Read every value below as a machine-learned estimate of what the stated method would give, not as a calculation or measurement. Some random noise has been added.

For the binding energy E_b (positive = bound) for neutral pair from neutral constituents of a defect pair of substitutional Se and the Ni interstitial (Se_{Si}–Niᵢ) in silicon, ML-predicted HSE yields about 0.7 eV.
For a vacancy–W defect pair (v_Si–W_Ge) in zinc-blende SiGe (No. 216, ordered alloy structure), the ML-predicted HSE pair binding energy (> 0 is attractive) for neutral defects is 1.99 eV.
We consider Hf on Ge's site next to interstitial B in zinc-blende SiGe (F-43m, an ordered alloy), for which the ML-predicted HSE binding energy of the complex (neutral pair from neutral constituents, isolated defects minus complex) is 3.6 eV.
The ML-predicted HSE value of the complex binding energy (neutral defects, positive if bound) for Cu on Ge's site next to Pt on Ge's site in diamond-cubic Ge (Fd-3m) is 0.24 eV.
When interstitial Mn next to interstitial Ru in diamond-cubic Ge (Fd-3m) is treated with ML-predicted HSE, the pairing energy (neutral pair from neutral constituents, positive means attraction) is 1.5 eV.
